Estimated by a model fitted to DFT

formula & functional & remark & work of separation [J/m²] \\
\hline
Gd₂BiO₂(001) [I4/mmm] on Sc₅Ge₃(101̄0) [P6₃/mcm] & estimated r²SCAN+rVV10 & - & 2.32 \\
CuInS₂(110) [I4̄2d] on Mg₂Ge(110) [Fm3̄m] & estimated r²SCAN+rVV10 & - & 1.03 \\
Zr₅Ge₃(101̄0) [P6₃/mcm] on Hf₃AlN(001) [Cmcm] & estimated r²SCAN+rVV10 & - & 3.06 \\
PbTiO₃(100) [P4mm] on KHoS₂(101̄4) [R3̄m] & estimated r²SCAN+rVV10 & - & 1.62 \\
Co₂Al₉(011) [P2₁/c] on MgCN₂(011̄2) [R3̄m] & estimated r²SCAN+rVV10 & this method failed a lab check: work of separation & 0.8 \\
CrB₄(101) [Pnnm] on HoMg(100) [Pm3̄m] & estimated r²SCAN+rVV10 & - & 3.85 \\
Fm-3m Pd(111) on F-43m AlAs(111)A & estimated r²SCAN+rVV10 & this method failed a lab check: work of separation & 2.69 \\
V₃Si(111) [Pm3̄n] on ZnWO₄(110) [P2/c] & estimated r²SCAN+rVV10 & this method failed a lab check: work of separation & 3.36 \\
CrB₄(101) [Pnnm] on LuPd(100) [Pm3̄m] & estimated r²SCAN+rVV10 & - & 3.6 \\
HoTe(100) [Fm3̄m] on YSb(100) [Fm3̄m] & estimated r²SCAN+rVV10 & - & 1.24 \\
PbTiO₃(100) [Pm3̄m] on Rb₂O(110) [Fm3̄m] & estimated r²SCAN+rVV10 & - & 1.68 \\
Ca₄Al₆O₁₃(100) [I4̄3m] on CuAlTe₂(001) [I4̄2d] & estimated r²SCAN+rVV10 & - & 1.12 \\
ZnS(0001)A [P6₃mc] on Nd₂O₃(0001) [P3̄m1] & estimated r²SCAN+rVV10 & - & 0.96 \\
HfH₂(112) [I4/mmm] on CsCuO(100) [Cmcm] & estimated r²SCAN+rVV10 & this method failed a lab check: work of separation & 1.55 \\
MgAu(110) [Pm3̄m] on BaSiO₃(001) [P2₁2₁2₁] & estimated r²SCAN+rVV10 & this method failed a lab check: work of separation & 1.07 \\
W₂B(101) [I4/mcm] on Al(100) [Fm3̄m] & estimated r²SCAN+rVV10 & - & 4.3 \\